Output of a DFT surrogate for known or invented materials.

ML-r²SCAN run on TaCoRhZn (F-43m), neutral Co vacancy, Co-rich chemical potentials finished: defect formation enthalpy ΔHf = 1.13 eV
ML-r²SCAN run on Fe2ScCrO (P4/mmm), neutral O vacancy, O-rich chemical potentials finished: defect formation enthalpy ΔHf = 5.12 eV
ML-r²SCAN run on Y3Au7Ge4 (C2/m), neutral Ge vacancy, Ge-rich finished: defect formation enthalpy ΔHf = 0.77 eV
ML-r²SCAN+rVV10 run on BiGaTe3 (P-31m), neutral Te vacancy, Te-rich finished: defect formation enthalpy ΔHf = 1.47 eV
ML-r²SCAN run on Ba4Ga6O12Te (I4/mmm), neutral O vacancy, O-rich chemical potentials finished: defect formation enthalpy ΔHf = 4.29 eV
ML-r²SCAN run on YBa5N4 (C2/m), neutral N vacancy, N-rich chemical potentials finished: defect formation enthalpy ΔHf = 1.51 eV
ML-r²SCAN run on Ag2GeTe3 (Cc), neutral Te vacancy, Te-rich chemical potentials finished: defect formation enthalpy ΔHf = 0.98 eV
ML-r²SCAN run on Ga2Mn7O6 (C2/m), neutral Ga vacancy, Ga-rich chemical potentials finished: defect formation enthalpy ΔHf = 1.08 eV
ML-r²SCAN run on Sr6Hf2Zr2BiO13 (Pm), neutral O vacancy, O-rich chemical potentials finished: defect formation enthalpy ΔHf = 6.17 eV
ML-r²SCAN run on Zn3Sn2O7 (Cmc21), neutral Sn vacancy, Sn-rich finished: defect formation enthalpy ΔHf = 10.18 eV
ML-r²SCAN run on C2H2BrN3 (Pbca), neutral N vacancy, N-rich finished: defect formation enthalpy ΔHf = 1.26 eV
ML-r²SCAN run on MgTi3N (Pm-3m), neutral N vacancy, N-rich chemical potentials finished: defect formation enthalpy ΔHf = 4.80 eV
ML-r²SCAN run on Mn4GaAlN2 (P-6m2), neutral Ga vacancy, Ga-rich chemical potentials finished: defect formation enthalpy ΔHf = 1.50 eV
ML-r²SCAN run on YSc2Au (Immm), neutral Sc vacancy, Sc-rich finished: defect formation enthalpy ΔHf = 1.62 eV
ML-r²SCAN run on Ca2PtO4 (Imma), neutral O vacancy, O-rich chemical potentials finished: defect formation enthalpy ΔHf = 2.72 eV
ML-r²SCAN+rVV10 run on Sr2BiFeSe5 (Pnma), neutral Bi vacancy, Bi-rich chemical potentials finished: defect formation enthalpy ΔHf = 2.56 eV